crystal; symmetry; system; theory; result
SnP2S6; R3; -; ML-r2SCAN+rVV10; Debye characteristic temperature from the first moment of the phonon spectrum 510 K
CaYFe2O5; P21; -; ML-r2SCAN+U; rate of change of the band gap with pressure -13 meV/GPa
Sc4Ag; Pm-3m; -; ML-DFT (r2SCAN); reflectivity (550 nm) 49 %
Mo13Cr3; Amm2; -; ML-DFT (r2SCAN); interband part of Im ε(ω) at a photon energy of 1 eV 44
TiV2Sn; P42/mmc; -; ML-DFT (r2SCAN); electronic DOS at the Fermi energy 0.7 per eV per atom
Na2RaCl4; Pbam; evaluated at temperature T = 300 K; ML-DFT (r2SCAN); lattice thermal conductivity at a crystallite size of 100 nm 0.7 W/m-K
SbCr(BO3)2; R-3; -; ML-r2SCAN+U; highest zone-centre LO frequency 1386 cm⁻¹
La6Bi2PTe3; C2/m; -; ML-r2SCAN+rVV10; interband part of Im ε(ω) at a photon energy of 5 eV 9
Mg6As2PN; Fm-3m; -; ML-r2SCAN+SOC; band gap Eg including spin-orbit coupling (r2SCAN) 1.6 eV
TiFe6Ge4; R-3m; neutral titanium vacancy defect, under titanium-rich conditions; ML-DFT (r2SCAN); change in total magnetic moment 0.0 μB
Pd9Cu2F; P4/mmm; -; ML-DFT (r2SCAN); bulk modulus (K) 169 GPa
AgAlGe3O8; P-1; -; ML-DFT (r2SCAN); vibrational free energy at 600 K -41 meV atom⁻¹
Sr3V2O2Se6; P-3m1; -; ML-r2SCAN+SOC; conduction band spin-splitting energy 0 meV
NbGa3(001) on ZrIr3(100); -; -; ML-r2SCAN+rVV10; shortest interfacial contact distance 2.5 Å
Mg3Ag2Fe2O5Te2; I4/mmm; -; ML-DFT (r2SCAN); elastic constant C12 91 GPa
RaMnAsF; P4/nmm; -; ML-PBEsol+U; highest longitudinal-optic (LO) polar mode frequency 313 cm⁻¹